Approximate values from a learned model (not calculations)

[ML-HSE06+SOC] Ga0.0625Al0.9375As/In0.875Ga0.125As0.8125P0.1875 interface grown on In0.25Al0.75P(110) (remark: this method failed a lab check): electron barrier from Al0.9375Ga0.0625As into In0.875Ga0.125As0.8125P0.1875 = -0.50 eV
[ML-HSE06+SOC] In0.875Ga0.125As0.25P0.75/InAs interface grown on GaAs(001) (remark: this method failed a lab check): electron barrier from In0.875Ga0.125As0.25P0.75 into InAs = -0.37 eV